Estimated by a model fitted to DFT

Compound	Symmetry	Case	Method	Remark	Result
GaN	-	Ga-site Sr neighboring a Ga interstitial	ML-estimated HSE06 hybrid DFT	shallow levels aren't counted	(0/2+) CTL above the VBM 2.92 eV
monoclinic ZrO2	P21/c	Na on Zr's site next to interstitial Ni	estimated HSE06 hybrid DFT	shallow levels aren't counted	(0/+) CTL above the VBM 1.08 eV
h-BN	-	B-site Al neighboring B-site Sc	surrogate HSE06 hybrid DFT	-	binding energy Eb (Al_B[0] + Sc_B[0] -> (Al_B-Sc_B)[0], isolated defects minus complex) 0.09 eV
cubic diamond (C)	-	substitutional S dopant neighboring interstitial Cu	estimated HSE06 hybrid DFT	shallow levels aren't counted	(+/2+) CTL above the VBM 0.74 eV
tetragonal rutile SnO2	-	O-site N neighboring O-site Se	ML-estimated HSE06 hybrid DFT	-	binding energy Eb (N_O[0] + Se_O[0] -> (N_O-Se_O)[0], isolated defects minus complex) 0.16 eV
monoclinic HfO2	P21/c	Ca on Hf's site next to interstitial N	ML-estimated HSE06 hybrid DFT	-	binding energy Eb (EF = Ev + Eg/2, isolated defects minus complex) 0.59 eV
InGaZnO4	P2/m	Zn-site Y neighboring a vacant O site, an ordered alloy	ML-HSE06 hybrid DFT	shallow levels aren't counted	(+/3+) CTL above the VBM 2.18 eV
cubic Sc2O3	-	Sc-site Cu neighboring Sc-site Mg	ML-predicted HSE06 hybrid DFT	shallow levels aren't counted	(2-/-) CTL above the VBM 1.93 eV
SiC	F-43m	Va_Si-mediated F_Si diffusion, 3C, net charge 0	ML-estimated r2SCAN meta-GGA	-	migration barrier 5.42 eV
ZnO	-	Zn-site Sn neighboring interstitial Fe	surrogate HSE06 hybrid DFT	-	binding energy Eb (Sn_Zn[+] + Fe_i[+] -> (Sn_Zn-Fe_i)[2+], isolated defects minus complex) -0.08 eV
ordered Hf0.5Zr0.5O2	Pc	hafnium–zirconium divacancy, an ordered alloy	surrogate HSE06 hybrid DFT	-	binding energy Eb (neutral defects, isolated defects minus complex) 1.33 eV
GaSb	-	Ga-site Lu neighboring interstitial Ni	ML-predicted HSE06 hybrid DFT	-	binding energy Eb (neutral defects, isolated defects minus complex) 0.1 eV
GaAs	-	Ga-site Cd neighboring a vacant Ga site	surrogate HSE06 hybrid DFT	-	binding energy Eb (n-type limit, EF = Ec, isolated defects minus complex) -0.78 eV
AlN	-	N-site As neighboring Al-site Zn	surrogate HSE06 hybrid DFT	shallow levels aren't counted	(2+/3+) CTL above the VBM 0.55 eV
Ge	-	Si interstitial migration, net charge 0	surrogate HSE06 hybrid DFT	-	migration barrier 0.6 eV
Ag	Fm-3m	P migration by the vacancy mechanism, fcc, on Ag's site, paired with a vacancy of Ag	ML-r2SCAN meta-GGA	-	migration barrier 0.74 eV
A-type La2O3	-	O-site S neighboring interstitial Li	surrogate HSE06 hybrid DFT	shallow levels aren't counted	(+/3+) CTL above the VBM 1.92 eV
2H-WSe2	P63/mmc	Se-site P neighboring W-site Zn	ML-estimated HSE06 hybrid DFT	-	binding energy Eb (neutral defects, isolated defects minus complex) 0.62 eV
ZrN	Fm-3m	Va_Zr-mediated Pd_Zr diffusion, rock-salt	surrogate r2SCAN meta-GGA	-	migration barrier 3.09 eV
alpha-quartz SiO2	P3221	interstitial F neighboring interstitial K	surrogate HSE06 hybrid DFT	-	binding energy Eb (neutral defects, isolated defects minus complex) 6.95 eV
HfSiO4	I41/amd	Ge interstitial migration, zircon-type, doubly positive	surrogate HSE06 hybrid DFT	-	migration barrier 0.69 eV
β-Ga2O3	C2/m	Mn on Ga's site next to interstitial Cl	ML-predicted HSE06 hybrid DFT	shallow levels aren't counted	(2-/-) CTL above the VBM 4.11 eV
cubic BAs	F-43m	Na on B's site next to interstitial Cr	ML-predicted HSE06 hybrid DFT	-	binding energy Eb (Na_B[0] + Cr_i[+] -> (Na_B-Cr_i)[+], isolated defects minus complex) 1 eV
Cu2O	Pn-3m	Zn interstitial migration, cuprite, doubly positive	ML-r2SCAN meta-GGA	-	migration barrier 0.37 eV
β-Si3N4	-	Si-site Ge neighboring Si-site P	ML-predicted HSE06 hybrid DFT	shallow levels aren't counted	(5-/3-) CTL above the VBM 5.65 eV
cubic CaF2	-	F-on-Ca antisite defect neighboring Ca-site Ti	ML-predicted HSE06 hybrid DFT	-	binding energy Eb (neutral defects, isolated defects minus complex) 3.38 eV
CdTe	-	Cd-site Al neighboring Te-site N	surrogate HSE06 hybrid DFT	-	binding energy Eb (Al_Cd[+] + N_Te[-] -> (Al_Cd-N_Te)[0], isolated defects minus complex) 0.53 eV
TiO2	I41/amd	Cl migration by the vacancy mechanism, anatase, on O's site, paired with a vacancy of O, charge +1	estimated r2SCAN meta-GGA	-	migration barrier 2.64 eV
wurtzite BeO	-	Be-site Ca neighboring Be-site Na	ML-estimated HSE06 hybrid DFT	shallow levels aren't counted	(+/2+) CTL below the CBM 9.47 eV
bixbyite Y2O3	-	O-site C neighboring interstitial Co	ML-estimated HSE06 hybrid DFT	-	binding energy Eb (EF = Ev + Eg/2, isolated defects minus complex) 0.91 eV
SiGe	F-43m	Ni migration by the interstitial mechanism, ordered zinc-blende, charge +2	ML-estimated HSE06 hybrid DFT	-	migration barrier 0.65 eV
rhombohedral LaAlO3	R-3c	La-site Mo neighboring Al-site Si	estimated HSE06 hybrid DFT	-	binding energy Eb (Mo_La[-] + Si_Al[+] -> (Mo_La-Si_Al)[0], isolated defects minus complex) 0.22 eV